Values estimated by a neural network for known or invented materials:

1. amorphous Al43In25Mg16Si16 oxide: ML-r2SCAN (remark: a learned potential made the glass) zero-frequency dielectric constant 9.7
2. Sr-Ca-Al compound Sr3Ca2Al9 (Immm): ML-r2SCAN plasma frequency 3.09 eV
3. bismuth aluminum oxide (BiAlO3) (Pnma): ML-r2SCAN high-frequency dielectric constant 5.83
4. C13H17N3O (Cc): ML-r2SCAN+rVV10 electron effective mass m* 6.2 m0
5. Mn-W compound Mn2W (Pnma), (210)-oriented surface: ML-r2SCAN workfunction 4.52 eV
6. Pb3Sr electrode on a-SiO2: ML-r2SCAN (remark: a learned potential made the glass) work per unit area to separate the interface without relaxation 0.97 J m⁻²
7. Ba0.5Sr0.5HfO3/LaLuO3 on BaSnO3(001): an ML model of a dielectric-dependent hybrid+SOC (remark: this method failed a lab check) conduction-band offset (LaLuO3 minus Ba0.5Sr0.5HfO3) 1.36 eV
8. Ti-Zn-Ni compound Ti11Zn7Ni (C2/m): ML-r2SCAN plasma frequency 1.76 eV